Calculated results with some random noise added

- α-Al2O3, missing O atom beside the Al vacancy: approximate HSE06 (remark: the host may rearrange around v_Al–v_O(-3)) transition level below conduction band (-2/-3) 2.92 eV